Machine-learning estimates, not calculations

| Crystal | Symmetry | System | Method | Diffusion barrier [eV] |
|---|---|---|---|---|
| SnO | P4/nmm | Mg(i)^+2, tetragonal | estimated r2SCAN | 0.68 |